Surrogate-model predictions

hexagonal TaB2(10-12)/cubic BaF2(110) interface / ML-r2SCAN+rVV10 (remark: this method failed a lab check: work of separation) / interfacial work of separation 1.1 J/m²
hexagonal Ti(0001)/hexagonal NbSe2(0001) interface / ML-r2SCAN+rVV10 / interfacial work of separation 3 J/m²
I4/mmm Sr2TiO4(001) on Cmcm Sr2Ta2O7(010) / ML-r2SCAN+rVV10 / interfacial work of separation 1.2 J/m²
TiAl(101) on ZrSiO4(101) (zircon structure) / ML-r2SCAN+rVV10 (remark: this method failed a lab check: a work of adhesion's change between two substrates) / interfacial work of separation 1.7 J/m²